AuAl2(111)/1L phosphorene contact
functional: ML-r2SCAN+rVV10
work per unit area to rigidly separate the interface: 1.03 J m-2

film of TiRe on α-Ga2O3(0001)
functional: ML-r²SCAN
specific interface energy γi: -0.97 J m-2